# Surrogate-model predictions for possibly hypothetical materials (not simulated directly)

According to ML-r²SCAN+rVV10 with HSE06 band edges, the Fm3̄m Ag(110)/Fm3̄m SrSe(100) interface (remark: this method failed a lab check) has an n-type SBH of 0.90 eV.

According to ML-r2SCAN, ZrAg on SiGe(110) has an interfacial energy of -0.58 J m⁻².

According to ML-r2SCAN, Ni₄HfP₂ (P4₂/mnm, #136) has an average linear thermal expansivity at T = 300 K of 10.4 10⁻⁶/K.

According to ML-HSE06, a Ni-on-Ga antisite in Ga₂NiO₄ (Fd3̄m, #227) (remark: further charges may be stable) has a (0/-1) defect level above the top of the valence band of 1.48 eV.